{"formula": "La(111)/La2SiO5(−101)", "xc": "ML-r2SCAN+rVV10 with HSE06 band edges", "n-type SBH [eV]": 1.5}
{"formula": "Li6NBr3", "sg": "Ibca", "case": "Cl on the N site, in the growth environment that most promotes this defect", "xc": "ML-r2SCAN with HSE06 band edges", "remark": "further charges may be stable", "defect formation energy with EF halfway between the VBM and CBM [eV]": 0.2}